{"compound": "orthorhombic aluminum tetraoxycarbide (010)/cubic LaNi2(110) stack", "method": "ML-r²SCAN+rVV10", "remark": "this method failed a lab check", "ideal work of separation (W_sep) [J m-2]": 2.01}
{"compound": "Pm-3m TmIn3(110) on Pm-3m CsHgF3(110)", "method": "ML-r²SCAN+rVV10", "remark": "this method failed a lab check", "ideal work of separation (W_sep) [J m-2]": 2.80}
{"compound": "trigonal lanthanum oxide (01-11)/cubic germanium telluride (100) stack", "method": "ML-r²SCAN+rVV10", "remark": "this method failed a lab check", "ideal work of separation (W_sep) [J m-2]": 0.70}
{"compound": "hexagonal BaAgSb(0001)/tetragonal tungsten disilicide (001) stack", "method": "ML-r²SCAN+rVV10", "remark": "this method failed a lab check", "ideal work of separation (W_sep) [J m-2]": 0.91}
{"compound": "cubic aluminum(111)/hexagonal rhodium monotelluride (10-10) stack, fit 2", "method": "ML-r²SCAN+rVV10", "remark": "this method failed a lab check", "ideal work of separation (W_sep) [J m-2]": 1.62}
{"compound": "tungsten(110) [Im-3m]/rhombohedral gallium oxide (01-12) stack, fit 4", "method": "ML-r²SCAN+rVV10", "remark": "this method failed a lab check", "ideal work of separation (W_sep) [J m-2]": 2.64}
{"compound": "trigonal silicon ditelluride (0001)/cubic silicon(100) stack, fit 2", "method": "ML-r²SCAN+rVV10", "remark": "this method failed a lab check", "ideal work of separation (W_sep) [J m-2]": 1.17}
{"compound": "tetragonal BaZrN2(001)/monoclinic zirconium trisulfide (001) stack, fit 2", "method": "ML-r²SCAN+rVV10", "remark": "this method failed a lab check", "ideal work of separation (W_sep) [J m-2]": 0.61}
{"compound": "tetragonal NbIr(101)/rhombohedral barium orthovanadate (0001) stack", "method": "ML-r²SCAN+rVV10", "remark": "this method failed a lab check", "ideal work of separation (W_sep) [J m-2]": 1.05}
{"compound": "cubic rhodium(110)/orthorhombic Cu3AsS4(010) stack", "method": "ML-r²SCAN+rVV10", "remark": "this method failed a lab check", "ideal work of separation (W_sep) [J m-2]": 2.95}
{"compound": "cubic palladium diantimonide (111)/tetragonal tungsten monoboride (001) stack, fit 3", "method": "ML-r²SCAN+rVV10", "remark": "this method failed a lab check", "ideal work of separation (W_sep) [J m-2]": 2.45}
{"compound": "hexagonal thallium(10-10)/hexagonal molybdenum ditelluride (0001) stack, fit 2", "method": "ML-r²SCAN+rVV10", "remark": "this method failed a lab check", "ideal work of separation (W_sep) [J m-2]": 0.43}
{"compound": "cubic zirconium oxysulfide (110)/orthorhombic CsS(101) stack", "method": "ML-r²SCAN+rVV10", "remark": "this method failed a lab check", "ideal work of separation (W_sep) [J m-2]": 0.61}
{"compound": "monoclinic tantalum trisulfide (10-2)/cubic niobium(100) stack, fit 4", "method": "ML-r²SCAN+rVV10", "remark": "this method failed a lab check", "ideal work of separation (W_sep) [J m-2]": 3.44}
{"compound": "tetragonal tin(100)/orthorhombic yttrium monosilicide (010) stack", "method": "ML-r²SCAN+rVV10", "remark": "this method failed a lab check", "ideal work of separation (W_sep) [J m-2]": 1.65}
{"compound": "orthorhombic Sr2PdO3(001)/monoclinic bismuth vanadate (010) stack", "method": "ML-r²SCAN+rVV10", "remark": "this method failed a lab check", "ideal work of separation (W_sep) [J m-2]": 0.88}
{"compound": "orthorhombic Sr2GeSe4(010)/yttrium trialuminide (100) [Pm-3m] stack", "method": "ML-r²SCAN+rVV10", "remark": "this method failed a lab check", "ideal work of separation (W_sep) [J m-2]": 1.01}
{"compound": "R3m KNO3(11-20) on Fddd Sc2Se3(001)", "method": "ML-r²SCAN+rVV10", "remark": "this method failed a lab check", "ideal work of separation (W_sep) [J m-2]": 0.51}
{"compound": "hexagonal tungsten carbide (11-20)/cubic YZn(111) stack, fit 3", "method": "ML-r²SCAN+rVV10", "remark": "this method failed a lab check", "ideal work of separation (W_sep) [J m-2]": 3.68}
{"compound": "F-43m BeS(110) on F-43m ZnTe(100)", "method": "ML-r²SCAN+rVV10", "remark": "this method failed a lab check", "ideal work of separation (W_sep) [J m-2]": 0.25}
{"compound": "cubic copper vanadium selenide (100)/rhombohedral bismuth selenide (0001) stack", "method": "ML-r²SCAN+rVV10", "remark": "this method failed a lab check", "ideal work of separation (W_sep) [J m-2]": 0.55}
{"compound": "cubic molybdenum(110)/cubic strontium fluoride (111) stack", "method": "ML-r²SCAN+rVV10", "remark": "this method failed a lab check", "ideal work of separation (W_sep) [J m-2]": 0.64}
{"compound": "hexagonal AlTi4N3(0001)/orthorhombic zinc monoantimonide (001) stack", "method": "ML-r²SCAN+rVV10", "remark": "this method failed a lab check", "ideal work of separation (W_sep) [J m-2]": 2.85}
{"compound": "cubic Co2MnAl(100)/hexagonal lanthanum(0001) stack", "method": "ML-r²SCAN+rVV10", "remark": "this method failed a lab check", "ideal work of separation (W_sep) [J m-2]": 3.22}